Machine-learning estimates, not calculations

ML-predicted HSE06 run on cuprite Cu2O, Si atom occupying a Cu site next to a Zn atom occupying a Cu site (remark: shallow levels aren't counted) finished: (+1/0) level measured from the valence band maximum = 1.21 eV
ML-HSE06 run on alpha-quartz SiO2 (P3221), V_Si-K_i pair finished: binding energy of the pair in charge state 0 = 3.41 eV
estimated HSE06 run on baddeleyite (ZrO2), interstitial C adjacent to substitutional Sc on the Zr site finished: binding energy of the complex formed via Sc_Zr(-1) + C_i(-2) → Sc_Zr–C_i(-3) = -0.24 eV
ML-predicted HSE06 run on 4H-SiC (P63mc), Na at a site normally held by C immediately neighbouring an interstitial Mn atom (remark: shallow levels aren't counted) finished: -1/-2 level, VBM-referenced = 2.87 eV
surrogate r2SCAN run on ZnSe, Mo atom at an interstitial site carrying total charge +4, zinc-blende finished: hopping barrier for long-range diffusion = 1.34 eV
ML-HSE06 run on alpha-GaN, Ta_Ga-Co_i complex (remark: shallow levels aren't counted) finished: thermodynamic charge transition level (+2/+1) from the valence band = 2.25 eV
ML-predicted HSE06 run on polar orthorhombic HfO2, Zr replacing a Hf atom beside Si at an O site finished: binding energy for all-neutral constituents = 0.14 eV
surrogate HSE06 run on α-Al2O3, complex of Li on the Al site and N on the O site finished: binding energy (positive if they attract) (Fermi level at the conduction band's bottom) = -1.43 eV